Machine-learning estimates for known or invented materials (not simulated directly).

ML-DD-RSH-CAM run on P-copper(I) tetrathiomolybdate, P replacing S (remark: further charges may be stable) finished: transition level above valence band (+1/0) = 0.5 eV
ML-HSE06 run on PtSm₂BaO₅ in P4/mbm, Fe replacing Sm (remark: further charges may be stable; 4f levels left out) finished: transition level above valence band (+1/0) = 0.2 eV
ML-r2SCAN with HSE06 band edges run on Ga₇InN₈ in Cm, O replacing N (remark: further charges may be stable) finished: transition level above valence band (+1/0) = 2.7 eV
ML-r2SCAN with HSE06 band edges run on HgRb₂O₂ in I4/mmm, F replacing O (remark: further charges may be stable) finished: transition level above valence band (+1/0) = 1.8 eV
ML-r2SCAN with HSE06 band edges run on Be4OS3 in Pmn21, interstitial Li (remark: further charges may be stable) finished: transition level above valence band (+1/0) = 4.5 eV
ML-HSE06 run on Ga₂₀MnY₁₁O₄₈ in C2, O vacancy (remark: further charges may be stable) finished: transition level above valence band (+1/0) = 2.2 eV
ML-HSE06 run on C5H7N2O3PZn in P21/c, O vacancy (remark: further charges may be stable) finished: transition level above valence band (+1/0) = 1.6 eV
ML-HSE06 run on Al₁₄Ba₁₁O₃₂ in C2, Al vacancy (remark: further charges may be stable) finished: transition level above valence band (+1/0) = 1.0 eV
ML-HSE06 run on indium antimonide in P6₃mc, Te replacing Sb (remark: further charges may be stable) finished: transition level above valence band (+1/0) = 0.4 eV
ML-r2SCAN+rVV10 with HSE06 band edges run on Cd₇Mg₂₁B₂Se₃₁ in C2/c, native Se interstitial (remark: further charges may be stable) finished: transition level above valence band (+1/0) = 0.5 eV
ML-DD-RSH-CAM run on In₈SbAs₇ in F-43m, Sb-on-In antisite (remark: further charges may be stable) finished: transition level above valence band (+1/0) = 0.4 eV
ML-r2SCAN+rVV10 with HSE06 band edges run on Ge₂SeS in Pmc2₁, vanadium replacing Ge (remark: further charges may be stable) finished: transition level above valence band (+1/0) = 0.2 eV
ML-r2SCAN with HSE06 band edges run on V₃LaO₉ in P2₁/m, interstitial H (remark: further charges may be stable) finished: transition level above valence band (+1/0) = 2.5 eV
ML-r2SCAN+rVV10 with HSE06 band edges run on LiAg3Au2S3 in Pnma, interstitial Au (remark: further charges may be stable) finished: transition level above valence band (+1/0) = 1.3 eV
ML-r2SCAN with HSE06 band edges run on ZnMnGe₂As₄ in I-4, As vacancy (remark: further charges may be stable) finished: transition level above valence band (+1/0) = 0.2 eV
ML-DD-RSH-CAM run on Ba4Ti3O10 in Fmm2, Nb on Ti's site (remark: further charges may be stable) finished: transition level above valence band (+1/0) = 4.1 eV
ML-HSE06 run on Hg₂SiSe₂S₂ in C2, Si-on-Hg antisite (remark: further charges may be stable) finished: transition level above valence band (+1/0) = 1.4 eV
ML-r2SCAN with HSE06 band edges run on Ra2Y2O5 in C2/m, Ca on Ra's site (remark: further charges may be stable) finished: transition level above valence band (+1/0) = 0.7 eV
ML-r2SCAN with HSE06 band edges run on ZnMg₃O₄ in P4/mmm, Tm replacing Zn (remark: further charges may be stable; 4f levels left out) finished: transition level above valence band (+1/0) = 4.5 eV
ML-DD-RSH-CAM run on Nb₂Ba₂O₇ in Cmc2₁, Zr replacing Nb (remark: further charges may be stable) finished: transition level above valence band (+1/0) = 1.5 eV
ML-HSE06 run on Hf2O2(TeO3) in Aem2, Te on Hf's site (remark: further charges may be stable) finished: transition level above valence band (+1/0) = 0.6 eV
ML-r2SCAN with HSE06 band edges run on GaInO₃ in P6₃/mmc, interstitial Mg (remark: further charges may be stable) finished: transition level above valence band (+1/0) = 3.2 eV
ML-r2SCAN with HSE06 band edges run on SmLi₃At₆ in C2/m, Sm vacancy (remark: further charges may be stable; 4f levels left out) finished: transition level above valence band (+1/0) = 0.6 eV
ML-r2SCAN+rVV10 with HSE06 band edges run on WBi₆O₁₂ in R-3, H replacing O (remark: further charges may be stable) finished: transition level above valence band (+1/0) = 2.8 eV